All results below come from a machine-learned surrogate that estimates what the named method would give; none is a calculation or measurement. Some random noise has been added.

Going by ML-estimated r2SCAN, the best-site segregation energy for B at an interstitial site placed at the Mo2B-on-Si(001) interface (remark: an idealized interface) should be -3.0 eV.
If you need the relaxed work of separation (cost per unit area of detaching the film, with the impurity on the more favourable face) for Zr-ended aluminium diboride-type ZrB2(0001) covered first with 1.2e15 Mg atoms per square centimetre and then with TiN(001) (remark: this method has passed no lab check, and failed one on pairs that react), ML-estimated r2SCAN+rVV10 gives 1.3 J/m2.
The ML-estimated HSE06 functional places the pair binding strength (energy by which the neutral pair lies below its separate neutral constituents) for an interstitial S atom and one Sb atom in place of a host Si atom in adjacent positions in the SiGe (F-43m) lattice at 0.76 eV.
For the film-substrate work of separation (including relaxation, with the impurity remaining on the surface where it is more stable) of the Ru(0001)/MoO3(100) (molybdite structure) boundary decorated with N at an areal density of 8.7 nm^-2 (remark: not checked against measurements), ML-estimated r2SCAN yields 0.0 J/m2.
For a system consisting of an interface between Ti2Ga3 and Si(111) containing a single Zr interstitial (remark: an idealized interface), the ML-estimated r2SCAN minimum segregation energy (interface minus semiconductor interior, at the most favourable site) is -1.77 eV.
With ML-estimated r2SCAN+rVV10, the relaxed work of adhesion for the Cu(111)/Sr2TiO4(001) (K2NiF4 structure) junction incorporating 1.3e15 atoms/cm² of Cr (remark: this method failed a lab check: a work of adhesion's change between two substrates) is about 1.91 J/m2.
Our ML-estimated HSE06 estimate of the binding energy of the added interstitial for the defect in Ge (Fd-3m) made by adding the Ru_i defect to a cluster of one Zn substituted next to a vacancy (remark: all defects neutral) is 3.3 eV.
[ML-estimated HSE06] The pair binding energy (neutral charge states, negative if unbound) for the P_O substitutional defect as a nearest neighbour of interstitial F in SrTiO3 is about 1.3 eV.
Density functional theory with ML-estimated r2SCAN+rVV10 puts the work of adhesion (energy per area to part the interface into relaxed surfaces, leaving the impurity where the energy is lower) for the Sn(100)/B-ended HfB2(0001) (aluminium diboride structure) interface with 0.40 ML of Cl (remark: this method has passed no lab check, and failed one on pairs that react) at about 1.06 J/m².
The ML-estimated r2SCAN result for the segregation energy of the amorphous Al2Ti2O7/Si(001) interface with Zr at an interstitial site (remark: an idealized interface; a learned potential made the glass) is -1.2 eV.
For a system consisting of a substitutional Y atom paired with N on a host lattice site at nearest-neighbour distance in silicon (remark: all defects neutral), the ML-estimated HSE06 pair binding energy is about 2.9 eV.
If you need the relaxed film-substrate work of separation for an overlayer of Rh(001) on polar orthorhombic hafnia-type HfO2(100) with H impurities at 6.9e14 cm⁻² at the buried interface (remark: not checked against measurements), ML-estimated r2SCAN gives 0.8 J/m².
The ML-estimated r2SCAN+rVV10 relaxed work of adhesion for an interface holding a sheet density of 4.4e14 F atoms per cm² between Ni(001) and ZrO2(101) (tetragonal zirconia structure) (remark: this method failed a lab check: a work of adhesion's change between two substrates) is 1.28 J/m2.
Density functional theory with ML-estimated r2SCAN+rVV10 puts the impurity-modified work of separation for a film of Pt(001) on In2O3(0001) (corundum structure) with 3.2 atoms of Al per square nanometre at the interface (remark: this method failed a lab check: a work of adhesion's change between two substrates) at 3.0 J/m2.
If ML-estimated r2SCAN is used for the Zn(0001)/Ti-ended 211 MAX-type Ti2AlC(0001) interface after the addition of 0.11 ML of F (remark: not checked against measurements), the resulting film-substrate work of separation (including relaxation, with the impurity remaining on the surface where it is more stable) is 2.12 J/m2.
For a pair of adjacent defects in θ-Al2O3 comprising substitutional Bi on the O site and Bi substituting for O, ML-estimated HSE06 gives the defect-pair binding energy (all species neutral, positive for attraction) as about 0.0 eV.
ML-estimated r2SCAN+rVV10 predicts the work of separation after relaxation for the Ag(111)/rutile-type RuO2(110) junction incorporating H impurities at 6.8e14 cm⁻² (remark: this method has passed no lab check, and failed one on pairs that react) to be 1.0 J/m².
